Task: estimate the ML-r2SCAN result for CuNiSi<sub>5</sub>Sr (Imm2, orthorhombic).
Answer: predicted band gap E<sub>g</sub> 0.0 eV

Q: What does ML-r2SCAN give for Li3CeBe2B3H19 (P2)?
A: The predicted band gap E<sub>g</sub> is 1.1 eV.

Q: What does ML-r²SCAN+rVV10 give for Nb<sub>2</sub>O<sub>8</sub>W (Cmcm, orthorhombic)?
A: The predicted band gap E<sub>g</sub> is 1.9 eV.

Q: What does ML-r2SCAN give for Al<sub>4</sub>Ga<sub>9</sub>Zn<sub>3</sub> (C222<sub>1</sub>, orthorhombic)?
A: The predicted band gap E<sub>g</sub> is 0.0 eV.

Q: What does ML-r2SCAN give for CsIn3F10 (Pmma)?
A: The predicted band gap E<sub>g</sub> is 4.7 eV.

Task: estimate the ML-r2SCAN result for Hf<sub>2</sub>NaTe<sub>3</sub> (P-6m2, hexagonal).
Answer: predicted band gap E<sub>g</sub> 0.0 eV

Q: What does ML-r²SCAN+rVV10 give for Bi<sub>4</sub>ISe (P-3m1, trigonal)?
A: The predicted band gap E<sub>g</sub> is 0.0 eV.

Task: estimate the ML-r²SCAN+rVV10 result for As<sub>3</sub>Ba<sub>14</sub>P<sub>4</sub>S<sub>2</sub>Se<sub>4</sub> (P-1, triclinic).
Answer: predicted band gap E<sub>g</sub> 0.4 eV

Q: What does ML-r2SCAN give for CoMn<sub>3</sub>Ni<sub>2</sub> (Cmmm, orthorhombic)?
A: The predicted band gap E<sub>g</sub> is 0.0 eV.

Q: What does ML-r2SCAN give for As<sub>2</sub>Co<sub>2</sub>HfSc (P-4m2, tetragonal)?
A: The predicted band gap E<sub>g</sub> is 0.0 eV.

Task: estimate the ML-r2SCAN result for V3Rh4Pd (P4/mmm).
Answer: predicted band gap E<sub>g</sub> 0.0 eV

Task: estimate the ML-r2SCAN result for Pd<sub>16</sub>SSe<sub>3</sub>Te<sub>2</sub> (P-4b2, tetragonal).
Answer: predicted band gap E<sub>g</sub> 0.0 eV

Task: estimate the ML-r2SCAN result for NaPd<sub>3</sub>Tl<sub>5</sub> (P6/mmm, hexagonal).
Answer: predicted band gap E<sub>g</sub> 0.0 eV

Q: What does ML-r2SCAN give for AlAuCuGaTe<sub>4</sub> (I-4, tetragonal)?
A: The predicted band gap E<sub>g</sub> is 0.6 eV.

Q: What does ML-r2SCAN give for O<sub>4</sub>TaYb (R-3m, rhombohedral)?
A: The predicted band gap E<sub>g</sub> is 0.8 eV.

Task: estimate the ML-r²SCAN+rVV10 result for Ba<sub>4</sub>ClIN<sub>2</sub> (R-3m, rhombohedral).
Answer: predicted band gap E<sub>g</sub> 1.2 eV

Q: What does ML-r²SCAN+rVV10 give for AsBa<sub>3</sub>Sb (Pnma, orthorhombic)?
A: The predicted band gap E<sub>g</sub> is 1.1 eV.

Q: What does ML-r2SCAN give for Os<sub>3</sub>ZnZr<sub>2</sub> (P6<sub>3</sub>/mmc, hexagonal)?
A: The predicted band gap E<sub>g</sub> is 0.0 eV.

Q: What does ML-r²SCAN+U give for Bi<sub>16</sub>CuEu<sub>7</sub>O<sub>48</sub> (C2/m, monoclinic)?
A: The predicted band gap E<sub>g</sub> is 0.0 eV.

Task: estimate the ML-optB86b-vdW result for RuSeTe (Pca2<sub>1</sub>, orthorhombic).
Answer: predicted band gap E<sub>g</sub> 0.2 eV

Task: estimate the ML-r2SCAN result for CuGeRe (Pnma, orthorhombic).
Answer: predicted band gap E<sub>g</sub> 0.0 eV

Task: estimate the ML-r²SCAN+rVV10 result for Ag3TeS3Cl (P1).
Answer: predicted band gap E<sub>g</sub> 1.5 eV

Task: estimate the ML-r²SCANh result for DyO<sub>6</sub>Pr<sub>3</sub> (R-3, rhombohedral) (remark: 4f levels left out).
Answer: predicted band gap E<sub>g</sub> 5.3 eV

Task: estimate the ML-r²SCAN+U result for Br<sub>18</sub>Ca<sub>2</sub>Na<sub>3</sub>PuU<sub>2</sub>V (Pna2<sub>1</sub>, orthorhombic).
Answer: predicted band gap E<sub>g</sub> 1.2 eV